These calculated values have been blurred a little, so none is exact

Calculations on Mg on the Hf sublattice and one Sr atom in place of a host Hf atom on neighbouring sites in HfO2 (space group Pca21) with approximate HSE06 yield an energy lowering upon pairing, Mg_Hf(-2) + Sr_Hf(-2) → Mg_Hf–Sr_Hf(-4) of -0.95 eV.
Calculations on a single Y atom replacing Al directly beside Ti on the Al sublattice in 2H-AlN with approximate HSE06 yield a binding energy of the pair in charge state 0 of -0.18 eV.
Calculations on B on Ga's site next to Cd on Ga's site in wurtzite GaN with approximate HSE06 yield a reaction energy gain for B_Ga(+1) + Cd_Ga(0) → B_Ga–Cd_Ga(+1) of -0.32 eV.
With approximate HSE06, we obtain for one Ca atom in place of a host Zr atom directly beside Sc on the Zr sublattice in monoclinic ZrO2 a Fermi-level-dependent binding energy at mid-gap of 0.06 eV.
With approximate HSE06, we obtain for a nearest-neighbor pair of a H atom at an interstitial site and a V_Ga vacancy in beta-Ga2O3 (space group C2/m) (remark: v_Ga–H_i can rearrange into a lower defect; v_Ga can rearrange into a lower defect) a binding energy for all-neutral constituents of 3.86 eV.
Calculations on the Hf-on-Al substitution next to the V_Al defect in theta-Al2O3 (space group C2/m) with approximate HSE06 yield a complex binding energy for total charge -1 of 1.45 eV.
With approximate HSE06, we obtain for fluorine substituting for carbon paired with a phosphorus atom occupying a silicon site in 4H-SiC (space group P63mc) an energy released by the reaction F_C(+1) + P_Si(+1) → F_C–P_Si(+2) of 0.62 eV.